NaNbO3–LaGaxSc1−xO3 (x = 0.5) heterointerface, (001) orientation, at the in-plane lattice constant of SrGeO3
functional: an ML model of a dielectric-dependent hybrid with spin–orbit coupling
remark: this method failed a lab check
VBM of NaNbO3 relative to LaGa0.5Sc0.5O3: -0.21 eV

Sr0.5Pb0.5Sn0.75Ti0.25O3–La0.5Bi0.5In0.5Lu0.5O3 heterointerface, (001) orientation, at the in-plane lattice constant of BaTiO3
functional: an ML model of a dielectric-dependent hybrid with spin–orbit coupling
remark: this method failed a lab check
VBM of Sr0.5Pb0.5Sn0.75Ti0.25O3 relative to La0.5Bi0.5In0.5Lu0.5O3: -0.27 eV

PbHfO3–KTaxNb1−xO3 (x = 0.25) heterointerface, (001) orientation, at the in-plane lattice constant of BaSnO3
functional: an ML model of a dielectric-dependent hybrid with spin–orbit coupling
remark: this method failed a lab check
VBM of PbHfO3 relative to KTa0.25Nb0.75O3: 0.52 eV

CaxPb1−xSnO3 (x = 0.5)–Ba0.5Sr0.5Sn0.25Ti0.75O3 heterointerface, (001) orientation, at the in-plane lattice constant of PbHf0.25Sn0.75O3
functional: an ML model of a dielectric-dependent hybrid with spin–orbit coupling
remark: this method failed a lab check
VBM of Ca0.5Pb0.5SnO3 relative to Ba0.5Sr0.5Sn0.25Ti0.75O3: 0.51 eV

Ba0.5Sr0.5ZrO3/SrZr0.5Hf0.5O3 on LaAl0.25Sc0.75O3(001)
functional: an ML model of a dielectric-dependent hybrid with spin–orbit coupling
remark: this method failed a lab check
VBM of Ba0.5Sr0.5ZrO3 relative to SrZr0.5Hf0.5O3: 0.05 eV

SrSnxGe1−xO3 (x = 0.75)–NaSbO3 heterointerface, (001) orientation, at the in-plane lattice constant of Ca0.5Pb0.5Zr0.5Ge0.5O3
functional: an ML model of a dielectric-dependent hybrid with spin–orbit coupling
remark: this method failed a lab check
VBM of SrSn0.75Ge0.25O3 relative to NaSbO3: 0.24 eV

CaTiO3–KxNa1−xTaO3 (x = 0.5) heterointerface, (001) orientation, at the in-plane lattice constant of CaZr0.5Ti0.5O3
functional: an ML model of a dielectric-dependent hybrid with spin–orbit coupling
remark: this method failed a lab check
VBM of CaTiO3 relative to K0.5Na0.5TaO3: 0.24 eV

Ca0.5Pb0.5HfO3/BaSnO3 on LaAl0.75In0.25O3(001)
functional: an ML model of a dielectric-dependent hybrid with spin–orbit coupling
remark: this method failed a lab check
VBM of Ca0.5Pb0.5HfO3 relative to BaSnO3: 1.87 eV

Ca0.5Pb0.5SnO3/SrSnO3 on SrTiO3(001)
functional: an ML model of a dielectric-dependent hybrid with spin–orbit coupling
remark: this method failed a lab check
VBM of Ca0.5Pb0.5SnO3 relative to SrSnO3: 1.60 eV

NaTaxSb1−xO3 (x = 0.5)–NaSbO3 heterointerface, (001) orientation, at the in-plane lattice constant of LaScO3
functional: an ML model of a dielectric-dependent hybrid with spin–orbit coupling
remark: this method failed a lab check
VBM of NaTa0.5Sb0.5O3 relative to NaSbO3: 0.06 eV

NaTaO3/KNbO3 on SrTiO3(001)
functional: an ML model of a dielectric-dependent hybrid with spin–orbit coupling
remark: this method failed a lab check
VBM of NaTaO3 relative to KNbO3: -0.31 eV

BaTiO3–NaSbO3 heterointerface, (001) orientation, at the in-plane lattice constant of LaScO3
functional: an ML model of a dielectric-dependent hybrid with spin–orbit coupling
remark: this method failed a lab check
VBM of BaTiO3 relative to NaSbO3: 0.73 eV

Ba0.5Pb0.5Zr0.5Ti0.5O3–SrZrO3 heterointerface, (001) orientation, at the in-plane lattice constant of CaTiO3
functional: an ML model of a dielectric-dependent hybrid with spin–orbit coupling
remark: this method failed a lab check
VBM of Ba0.5Pb0.5Zr0.5Ti0.5O3 relative to SrZrO3: 1.26 eV

PbTiO3/KTa0.5Nb0.5O3 on SrTiO3(001)
functional: an ML model of a dielectric-dependent hybrid with spin–orbit coupling
remark: this method failed a lab check
VBM of PbTiO3 relative to KTa0.5Nb0.5O3: 1.24 eV

PbHfO3–Sr0.5Pb0.5Zr0.5Hf0.5O3 heterointerface, (001) orientation, at the in-plane lattice constant of KTa0.25Sb0.75O3
functional: an ML model of a dielectric-dependent hybrid with spin–orbit coupling
remark: this method failed a lab check
VBM of PbHfO3 relative to Sr0.5Pb0.5Zr0.5Hf0.5O3: -0.08 eV

BaZrO3–SrxPb1−xHfO3 (x = 0.5) heterointerface, (001) orientation, at the in-plane lattice constant of KTaO3
functional: an ML model of a dielectric-dependent hybrid with spin–orbit coupling
remark: this method failed a lab check
VBM of BaZrO3 relative to Sr0.5Pb0.5HfO3: -1.10 eV